These calculated values have been blurred a little, so none is exact

Formula; System; Theory; Binding energy (positive if they attract) (Ti_Hf(-2) + Y_Hf(-1) → Ti_Hf–Y_Hf(-3)) [eV]
monoclinic HfO2; Ti_Hf-Y_Hf pair; approximate HSE06; -0.23